ML-r2SCAN with HSE06 band edges gives tellurium-site silicon (SiTe) in IrSbTe (P213) (remark: further charges may be stable) a (0/1-) acceptor level above the valence band of 0.2 eV.

ML-r2SCAN with HSE06 band edges predicts that sulfur-site nitrogen (NS) in barium trisulfide (BaS3) (P-421m) (remark: further charges may be stable) has a (0/1-) acceptor level above the valence band of 1.7 eV.